Estimated by a model fitted to DFT

Compound & Case & Functional & Binding energy (positive if they attract) (N_i(+2) + Na_i(+1) → N_i–Na_i(+3)) [eV] \\
\hline
tetragonal SrTiO3 & nearest-neighbor pair of a Na atom at an interstitial site and interstitial N & estimated HSE06 & -0.01 \\